{"compound": "PdNiZr4", "space_group": "P4/mcc, No. 124", "method": "ML-r2SCAN meta-GGA", "absorption of a small sphere in water (700 to 1350 nm) [μm²/μm³]": 3.78}
{"compound": "Zr2LaGeAs2", "space_group": "P-3m1, No. 164", "method": "ML-r2SCAN meta-GGA", "absorption of a small sphere in water (700 to 1350 nm) [μm²/μm³]": 7.27}